Values estimated by a neural network for known or invented materials (not first-principles results):

| compound | functional | remark | result |
|---|---|---|---|
| non-crystalline (HfO2)0.865(SiO2)0.094(Al2O3)0.042 | ML-r2SCAN+rVV10 | a learned potential made the glass | E-modulus 144 GPa |
| amorphous P51Ge12In37 | ML-r2SCAN with HSE06's shift | a learned potential made the glass; this method failed a lab check | predicted optical gap E_opt from Tauc extrapolation 1.28 eV |